Machine-learning estimates, not calculations

Within ML-estimated HSE06, the 0 state of interstitial W atoms in In0.5Ga0.5As, with In and Ga in alternate (001) planes (the real alloy is mostly random) is found to have a migration energy of 0.9 eV.

Beryllium at a gallium site paired with a Lu_Ga substitution in β-Ga2O3 was studied in estimated HSE06 (remark: shallow levels aren't counted), where its ε(0/-1) referenced to the valence band edge equals 1.23 eV.

A nearest-neighbor pair of an extra, interstitial Fe atom and a Cl atom occupying a S site in 2H-MoS2 in P63/mmc was studied in estimated HSE06, where its binding energy of the neutral pair equals 0.35 eV.

Interstitial Cr and a single O vacancy on neighbouring sites in low quartz (SiO2) was studied in ML-HSE06, where its binding energy of the pair in charge state -1 equals 1.37 eV.

A nearest-neighbor pair of substitutional Na on the Si sublattice and Cr at a Si site in silicon was studied in ML-predicted HSE06 (remark: shallow levels aren't counted), where its (+1/0) level measured from the valence band maximum equals 0.64 eV.

A vacancy on the Si sublattice next to the Si_C substitutional defect in 4H-SiC was studied in ML-estimated HSE06, where its binding energy (positive if they attract) (Fermi level at the conduction band's bottom) equals 2.04 eV.

Within surrogate HSE06, Mg on Ge's site next to Zn on Ge's site in diamond-cubic Ge in Fd-3m is found to have a binding energy with the Fermi level at the valence band's top of -0.1 eV.

Within surrogate r2SCAN, interstitial In diffusion in Y3Al5O12 in Ia-3d (garnet, charge +3) is found to have a kinetic barrier to long-range diffusion of 1.01 eV.

A nearest-neighbor pair of magnesium substituting for aluminum and cadmium on the aluminum site in w-AlN was studied in surrogate HSE06 (remark: shallow levels aren't counted), where its 0/-1 thermodynamic level below the CBM equals 4.9 eV.

The Si interstitial in the +2 charge state in C in Fd-3m (diamond-cubic) was studied in ML-predicted HSE06, where its migration barrier equals 2.56 eV.

Mg on the Si site beside C replacing a N atom in Si2N2O in Cmc21 was studied in surrogate HSE06, where its binding energy (positive if they attract) (C_N(0) + Mg_Si(-1) → C_N–Mg_Si(-1)) equals 0.46 eV.

F substituting for O paired with a Mg_Sn substitution in rutile SnO2 in P42/mnm was studied in ML-predicted HSE06 (remark: shallow levels aren't counted), where its ε(+1/0) − E_V equals 0.63 eV.

A pair made of vanadium in an interstitial position and Li in an interstitial position in β-trisilicon tetranitride was studied in ML-predicted HSE06 hybrid DFT, where its binding energy for neutral pair from neutral constituents (> 0 is attractive) equals 1.98 eV.

Re on Ga's site next to S on N's site in wurtzite GaN in P63mc was studied in surrogate HSE06 (remark: shallow levels aren't counted), where its +1/0 level relative to the VBM equals 2.33 eV.

Within estimated HSE06, the interstitial Au atom in charge state -1 in BAs (zinc-blende) is found to have an energy barrier for diffusion (excluding formation) of 1.35 eV.

Y on In's site next to interstitial N in InGaZnO4 in P2/m (an ordered alloy) was studied in surrogate HSE06 (remark: shallow levels aren't counted), where its (+2/+1) level measured from the valence band maximum equals 1.04 eV.